Estimates for ideal, clean interfaces

Within estimated r2SCAN+rVV10, Im-3m Nb(110) on Fm-3m CeO2(111) (remark: this method failed a lab check: work of separation) is found to have a work of separation of 2.83 J/m².
a ZrN(100)/Mo3Te4(10-11) stack was studied in estimated r2SCAN+rVV10, where its work of separation equals 1.5 J/m².
a Ti5Te4(110)/Au(100) stack was studied in estimated r2SCAN+rVV10, where its work of separation equals 1.48 J/m².
a Ta2Se3(10-1)/PtCoO2(01-12) stack was studied in estimated r2SCAN+rVV10, where its work of separation equals 0.72 J/m².